Rough figures, taken from calculations and perturbed at random.

With the approximate DFT (r2SCAN) functional, the diffusion activation energy Q for Al migration by the vacancy mechanism in Mo (Im-3m, bcc, on Mo's site, paired with a vacancy of Mo) works out to 4.35 eV.
Q: What is the approximate hybrid DFT (HSE06) interfacial segregation energy relative to bulk In0.5Al0.5P for Mg_Al, Mg_Ga or Mg_In at the In0.5Al0.5P/In0.5Ga0.5P(001) interface (1.55×10¹⁴ atoms/cm²)? A: about -0.1 eV.
Using approximate DFT (r2SCAN), we find that the solute energy within Al0.5Ga0.5As referenced to that within GaAs for Sn in place of Al or Ga at the interface of Al0.5Ga0.5As on GaAs(001) (1.56×10¹⁴ per cm²) is -0.1 eV.
Next is interstitial As diffusion in monoclinic ZrO2 (+5 charge state), where approximate DFT (r2SCAN) puts the migration energy barrier along the [1 0 1] direction at about 2.99 eV.
What does approximate hybrid DFT (HSE06) give for the (+/−) transition level above the valence band of a Li–S defect pair (Li_i–S_O) in α-quartz SiO2 (P3221, #154) (remark: S_O–Li_i(+1) is lower with its parts further apart; the host may rearrange around S_O–Li_i(-1))? 5.5 eV.
